Estimates, from a fitted model

For each compound: ML-estimated highest phonon frequency ω_max [cm⁻¹]; ML-estimated hardness [gigapascals]
Li2Nb4O11 (R-3c) 895 6.7
PrB<sub>5.82</sub>Si<sub>0.18</sub> (Pm-3m) 1191 24.1
Ca(GeN)<sub>2</sub> (Pn-3m) 652 7.2
AlAs<sub>1.84</sub>P<sub>0.16</sub> 405 5.6
K<sub>2</sub>MgO<sub>2</sub> 498 2.54
RbAgS5 470 1.08
BaSe<sub>6</sub>Sr<sub>2</sub>Te (Fm-3m) 229 1.94
strontium hydroxide 3942 2.54